# Machine-learning estimates for materials that may not exist

Q: What does ML-DFT-HSE06 give for CsLi2Br2Cl [Cmcm]?
A: The predicted least direct gap with spin-orbit coupling is 6.01 eV.

Q: What does ML-DFT-r2SCAN give for Sr16Mn7Zn3Ge32Pt22 [P1]?
A: The hydrostatic bulk modulus is 89 GPa.

Q: What does ML-r²SCAN+U give for Mn₂CaO₄ [Pbcn]?
A: The gap slope with pressure is -2 meV/GPa.

Task: estimate the ML-DFT-r2SCAN result for Sc3VMn2 [P4/mmm].
Answer: permittivity at 633 nm (ε1) -0.2